Crystal, Space group, Functional, Result
N2BrCl, #15, ML-r2SCAN+rVV10, magnetic moment per atom 0.000 μB/atom
NaAgPt2Au2F14, #2, ML-r2SCAN + spin-orbit coupling, r2SCAN-calculated gap including spin-orbit effects 0.78 eV
"film of La2Hf2O7(110) (Fd-3m) on LiI(110) (Fm-3m), fit 2", -, ML-r2SCAN+rVV10 with HSE06 band edges, conduction band offset (film relative to the substrate) -0.38 eV
Cs2PaSeI5, I4mm, ML-r2SCAN+rVV10 shifted to the HSE06 gap, ordinary index n_o at 589 nm (E ⊥ c) 2.14